Surrogate-model predictions

{"compound": "TmIn3(100) on TaS2(0001)", "method": "ML-predicted r2SCAN+rVV10", "work of separation [J/m²]": 1.69}
{"compound": "TiAlN2(001) [rock salt (100)] on Ti2GaC(0001)", "method": "ML-predicted r2SCAN+rVV10", "work of separation [J/m²]": 3.42}
{"compound": "WSi2(001) on Hf2N2S(0001)", "method": "ML-predicted r2SCAN+rVV10", "remark": "this method failed a lab check: work of separation", "work of separation [J/m²]": 2.21}
{"compound": "Tc(10-10) on Ta(110)", "method": "ML-predicted r2SCAN+rVV10", "work of separation [J/m²]": 5.52}
{"compound": "HoHg(110) on Te2O5(001)", "method": "ML-predicted r2SCAN+rVV10", "remark": "this method failed a lab check: work of separation", "work of separation [J/m²]": 2.82}
{"compound": "Y2C(10-14) on SrSiO3(11-1)", "method": "ML-predicted r2SCAN+rVV10", "remark": "this method failed a lab check: work of separation", "work of separation [J/m²]": 0.95}
{"compound": "β-W(110) on TlBiS2(10-14)", "method": "ML-predicted r2SCAN+rVV10", "remark": "this method failed a lab check: work of separation", "work of separation [J/m²]": 3.08}
{"compound": "P21/m Ir4Si5(001) on P4/mmm PdHg(110)", "method": "ML-predicted r2SCAN+rVV10", "work of separation [J/m²]": 2.41}
{"compound": "NdMg2(111) on SnSe(100) [Pnma]", "method": "ML-predicted r2SCAN+rVV10", "remark": "this method failed a lab check: work of separation", "work of separation [J/m²]": 1.64}
{"compound": "CuAl2(101) on Cr5B3(112)", "method": "ML-predicted r2SCAN+rVV10", "work of separation [J/m²]": 3.93}
{"compound": "Ti2O(0001) on monoclinic HfZrO4(10-2) [ferroelectric hafnia (210)]", "method": "ML-predicted r2SCAN+rVV10", "remark": "this method failed a lab check: work of separation", "work of separation [J/m²]": 2.74}
{"compound": "P-62m CaAgP(10-10) on Fm-3m AgBr(111)", "method": "ML-predicted r2SCAN+rVV10", "work of separation [J/m²]": 1.7}
{"compound": "Pnma Cr3C2(100) on R-3m Bi4Se3(0001)", "method": "ML-predicted r2SCAN+rVV10", "work of separation [J/m²]": 2.39}
{"compound": "BaAg5(10-10) on Fe(110)", "method": "ML-predicted r2SCAN+rVV10", "work of separation [J/m²]": 2.39}
{"compound": "Pd4S(001) on GeSb2Te4(0001)", "method": "ML-predicted r2SCAN+rVV10", "remark": "this method failed a lab check: work of separation", "work of separation [J/m²]": 1.81}
{"compound": "P63/mmc Sc2O2S(0001) on F-43m ZnTe(110)", "method": "ML-predicted r2SCAN+rVV10", "work of separation [J/m²]": 0.22}
{"compound": "Ag(110) on MnPd(001)", "method": "ML-predicted r2SCAN+rVV10", "work of separation [J/m²]": 2.52}
{"compound": "Mo(100) on RbF(100)", "method": "ML-predicted r2SCAN+rVV10", "remark": "this method failed a lab check: work of separation", "work of separation [J/m²]": 0.54}
{"compound": "SnO2(110) on YPtSb(100)", "method": "ML-predicted r2SCAN+rVV10", "work of separation [J/m²]": 1.95}
{"compound": "Ir(100) on InAs(110)", "method": "ML-predicted r2SCAN+rVV10", "remark": "this method failed a lab check: work of separation", "work of separation [J/m²]": 3.18}
{"compound": "ZnSiN2(100) on Cu2HgSiS4(010)", "method": "ML-predicted r2SCAN+rVV10", "work of separation [J/m²]": 1}
{"compound": "Hf5Te4(110) on HoHg(110)", "method": "ML-predicted r2SCAN+rVV10", "work of separation [J/m²]": 1.55}
{"compound": "La2Pd2O5(100) on Sr2NBr(0001)", "method": "ML-predicted r2SCAN+rVV10", "work of separation [J/m²]": 0.46}
{"compound": "Im-3m Ta(110) on P63/mmc Sr(0001)", "method": "ML-predicted r2SCAN+rVV10", "work of separation [J/m²]": 1.94}
{"compound": "R-3m Ti5Al2C3(0001) on Cmce Ga(111)", "method": "ML-predicted r2SCAN+rVV10", "work of separation [J/m²]": 3.48}
{"compound": "Hf2Si(101) on Pd5B2(100)", "method": "ML-predicted r2SCAN+rVV10", "work of separation [J/m²]": 4.27}
{"compound": "Pbam Ru5Si3(110) on P63/mmc Sm(0001)", "method": "ML-predicted r2SCAN+rVV10", "work of separation [J/m²]": 3.99}
{"compound": "ZrGe2(021) on CoSn2(101)", "method": "ML-predicted r2SCAN+rVV10", "work of separation [J/m²]": 1.41}
{"compound": "Zn(0001) on Ti-ended CaTiO3(010) (orthorhombic perovskite structure)", "method": "ML-predicted r2SCAN+rVV10", "remark": "this method failed a lab check: a work of adhesion's change between two substrates", "work of separation [J/m²]": 0.7}
{"compound": "Ag3Sn(001) on ZrTe(10-10)", "method": "ML-predicted r2SCAN+rVV10", "work of separation [J/m²]": 0.66}
{"compound": "ThRh3(100) on Nb4N5(100)", "method": "ML-predicted r2SCAN+rVV10", "work of separation [J/m²]": 3.31}
{"compound": "P6/mmm AlB2(10-11) on P63/mmc AuSn(0001)", "method": "ML-predicted r2SCAN+rVV10", "work of separation [J/m²]": 1.84}